Estimates, from a fitted model

Columns: ML-estimated band gap energy [eV]; ML-estimated formation enthalpy [eV per atom]; ML-estimated thermal conductivity [W/m·K]
Zn2GaAgTe4 | 1.46, -0.44, 2.23
PCrWO6 | 1.64, -2.3, 7.2
BaTa2Pb3O9 | 3.34, -2.4, 1.40
Na3BiTe3 | 1.04, -0.73, 0.52
Ag5GeBr4 | 1.76, -0.41, 0.302
AgPN2 | 3.47, -0.23, 4.68
Cs2SnI5.86Br0.14 (Fm-3m) | 1.31, -1.1, 0.414
P0.2V3.8Cd9Cl2O18 | 3.10, -1.8, 1.78
NaAs0.7In0.3S2 | 2.24, -0.75, 0.86
Rb3Ga2P3S12 | 3.08, -0.9, 1.09
Cu2BiP0.3N0.7O6 | 2.17, -1.0, 1.38
In2BP1.8As1.2O12 | 4.84, -2.2, 3.46
SbH5N9O3F3 | 4.17, -0.37, 1.17
Ge3Y2.99Sm0.01O10.5 | 5.50, -2.9, 4.32
CsTi0.6W1.4O6 (Fd-3m) | 3.36, -2.5, 1.22
In0.79Cu1.21Se2.05 | 0.93, -0.46, 2.81
HgIn2PbS5 | 1.81, -0.57, 0.77
Sr0.05Ca0.95F2 | 11.21, -4.2, 6.4
Sm(AgS)3 | 1.77, -0.9, 0.50
GaSnAsTe | 0.46, -0.30, 2.90
Y3BO3S2.76Se0.24 | 2.64, -2.9, 2.33
CeGa4AgSe8 (Fddd) | 1.84, -0.9, 0.90
Eu3NbP3O | 0.69, -1.7, 2.01
HgH2O2 | 3.59, -0.75, 2.55